## interface between a-HfO2 and gallium phosphide
ML-r2SCAN with hybrid band edges results
remark: a learned potential made the glass; this method failed a lab check
electron barrier: 1.52 eV

## interface between a-La0.6Sr0.4O1.3 and gallium nitride
ML-r2SCAN with hybrid band edges results
remark: a learned potential made the glass; this method failed a lab check
electron barrier: 1.43 eV

## interface between a-SnO and silicon
ML-r2SCAN with hybrid band edges results
remark: a learned potential made the glass; this method failed a lab check
electron barrier: 0.94 eV

## interface between a-Ti0.8Tb0.2O1.9 and 4H-SiC
ML-r2SCAN with hybrid band edges results
remark: a learned potential made the glass; this method failed a lab check; 4f levels left out
electron barrier: -0.39 eV

## interface between a-Er0.7Si0.3O1.65 and gallium antimonide
ML-r2SCAN with hybrid band edges results
remark: a learned potential made the glass; this method failed a lab check; 4f levels left out
electron barrier: 2.67 eV

## interface between a-B0.7Ta0.3O1.8 and 4H-SiC
ML-r2SCAN with hybrid band edges results
remark: a learned potential made the glass; this method failed a lab check
electron barrier: 1.18 eV

## interface between a-Al0.6Ge0.4O1.7 and Si3Ge
ML-r2SCAN with hybrid band edges results
remark: a learned potential made the glass; this method failed a lab check
electron barrier: 1.10 eV

## interface between a-Ga2Hf2O7 and InGaAs2
ML-r2SCAN with hybrid band edges results
remark: a learned potential made the glass; this method failed a lab check
electron barrier: 2.05 eV

## interface between a-Ti0.6Zr0.4O2 and 1L molybdenum disulfide
ML-r2SCAN with hybrid band edges results
remark: a learned potential made the glass; this method failed a lab check
electron barrier: 0.85 eV

## amorphous Sn0.8La0.2O1.9 on GaN
ML-r2SCAN with hybrid band edges results
remark: a learned potential made the glass; this method failed a lab check
electron barrier: -0.73 eV

## interface between a-Y0.7Zr0.3O1.65 and 4H-SiC
ML-r2SCAN with hybrid band edges results
remark: a learned potential made the glass; this method failed a lab check
electron barrier: 0.16 eV

## interface between a-Si0.9Sc0.1O1.95 and 1L tungsten disulfide
ML-r2SCAN with hybrid band edges results
remark: a learned potential made the glass; this method failed a lab check
electron barrier: 2.74 eV

## interface between a-Al0.7B0.3O0.91N0.39 and 1L molybdenum ditelluride
ML-r2SCAN with hybrid band edges results
remark: a learned potential made the glass; this method failed a lab check
electron barrier: 1.74 eV

## interface between a-BO1.29N0.14 and 1L molybdenum disulfide
ML-r2SCAN with hybrid band edges results
remark: a learned potential made the glass; this method failed a lab check
electron barrier: 3.47 eV

## amorphous Dy0.8Sr0.2O1.4 on monolayer MoS2
ML-r2SCAN with hybrid band edges results
remark: a learned potential made the glass; this method failed a lab check; 4f levels left out
electron barrier: 3.34 eV

## interface between a-Zr2Ta2O9 and 4H-SiC
ML-r2SCAN with hybrid band edges results
remark: a learned potential made the glass; this method failed a lab check
electron barrier: 0.32 eV

## interface between a-Ga0.6Ti0.4O1.7 and germanium
ML-r2SCAN with hybrid band edges results
remark: a learned potential made the glass; this method failed a lab check
electron barrier: 1.40 eV

## amorphous Mg0.8Si0.2O0.87N0.22 on GaN
ML-r2SCAN with hybrid band edges results
remark: a learned potential made the glass; this method failed a lab check
electron barrier: 1.28 eV

## interface between a-Pr0.7Zr0.3ON0.43 and 4H-SiC
ML-r2SCAN with hybrid band edges results
remark: a learned potential made the glass; this method failed a lab check; 4f levels left out
electron barrier: -0.19 eV

## amorphous Ba0.7Sc0.3O1.15 on 4H-SiC
ML-r2SCAN with hybrid band edges results
remark: a learned potential made the glass; this method failed a lab check
electron barrier: -0.06 eV

## amorphous Ho0.7Ta0.3O1.8 on 4H-SiC
ML-r2SCAN with hybrid band edges results
remark: a learned potential made the glass; this method failed a lab check; 4f levels left out
electron barrier: 0.27 eV

## interface between a-AlN and germanium
ML-r2SCAN with hybrid band edges results
remark: a learned potential made the glass; this method failed a lab check
electron barrier: 1.60 eV

## interface between a-AlTmO3 and gallium nitride
ML-r2SCAN with hybrid band edges results
remark: a learned potential made the glass; this method failed a lab check; 4f levels left out
electron barrier: 1.96 eV

## amorphous Hf0.9Zr0.1O1.71N0.19 on 4H-SiC
ML-r2SCAN with hybrid band edges results
remark: a learned potential made the glass; this method failed a lab check
electron barrier: 0.56 eV

## interface between a-Hf0.8Mg0.2O1.8 and silicon
ML-r2SCAN with hybrid band edges results
remark: a learned potential made the glass; this method failed a lab check
electron barrier: 1.62 eV

## amorphous Al0.6Sr0.4O1.3 on GaN
ML-r2SCAN with hybrid band edges results
remark: a learned potential made the glass; this method failed a lab check
electron barrier: 2.11 eV

## interface between a-Mg0.6Ge0.4O1.4 and SiGe
ML-r2SCAN with hybrid band edges results
remark: a learned potential made the glass; this method failed a lab check
electron barrier: 1.23 eV

## interface between a-Ta0.6Ge0.4O2.3 and 1L molybdenum diselenide
ML-r2SCAN with hybrid band edges results
remark: a learned potential made the glass; this method failed a lab check
electron barrier: 0.84 eV

## interface between a-Al0.9Sr0.1O1.45 and gallium nitride
ML-r2SCAN with hybrid band edges results
remark: a learned potential made the glass; this method failed a lab check
electron barrier: 2.51 eV

## amorphous HfO2 on 4H-SiC
ML-r2SCAN with hybrid band edges results
remark: a learned potential made the glass; this method failed a lab check
electron barrier: 0.88 eV

## interface between a-Lu2Zn2O5 and 1L molybdenum disulfide
ML-r2SCAN with hybrid band edges results
remark: a learned potential made the glass; this method failed a lab check
electron barrier: 1.97 eV

## amorphous Ta0.8Sc0.2O2.3 on 3C-SiC
ML-r2SCAN with hybrid band edges results
remark: a learned potential made the glass; this method failed a lab check
electron barrier: 1.54 eV